Approximate values from a learned model for materials that may not exist

ML-r²SCAN gives Cd<sub>2</sub>ZrSiP<sub>4</sub> (space group #82) an estimated direct-gap volume deformation potential a<sub>V</sub> of 0.36 eV. ML-r²SCAN gives ScAlZn<sub>2</sub>Fe<sub>2</sub>O<sub>8</sub> (space group #4) an estimated direct-gap volume deformation potential a<sub>V</sub> of 0.45 eV. ML-r2SCAN+rVV10 predicts that C<sub>8</sub>H<sub>5</sub>ClN<sub>4</sub> (space group #2) has an estimated direct-gap volume deformation potential a<sub>V</sub> of 1.22 eV. ML-r2SCAN+rVV10 predicts that AlZn2Hg3SbS5 (space group R3m) has an estimated direct-gap volume deformation potential a<sub>V</sub> of -1.17 eV. ML-r²SCAN predicts that potassium hydrogen disulfate (space group #14) has an estimated direct-gap volume deformation potential a<sub>V</sub> of -2.15 eV. ML-r2SCAN+rVV10 gives lithium triflate (space group #14) an estimated direct-gap volume deformation potential a<sub>V</sub> of -2.33 eV. ML-r²SCAN gives Ba<sub>3</sub>Ca<sub>2</sub>Ge<sub>2</sub>N<sub>6</sub> (space group #15) an estimated direct-gap volume deformation potential a<sub>V</sub> of -4.04 eV. ML-r²SCAN predicts that Mg<sub>3</sub>BeAl<sub>8</sub>O<sub>16</sub> (space group #186) has an estimated direct-gap volume deformation potential a<sub>V</sub> of -9.56 eV. ML-r2SCAN+U predicts that Tl2CMoO6 (space group I4/mmm, tetragonal) has an estimated direct-gap volume deformation potential a<sub>V</sub> of 4.41 eV. ML-r2SCAN+U predicts that SrCaCrH7 (space group Pnma) has an estimated direct-gap volume deformation potential a<sub>V</sub> of 0.25 eV. ML-r²SCAN predicts that Sr<sub>2</sub>Zr<sub>7</sub>O<sub>16</sub> (space group #148) has an estimated direct-gap volume deformation potential a<sub>V</sub> of -2.51 eV. ML-r2SCAN+rVV10 gives SrTlMoS2O2 (space group P21) an estimated direct-gap volume deformation potential a<sub>V</sub> of 1.03 eV.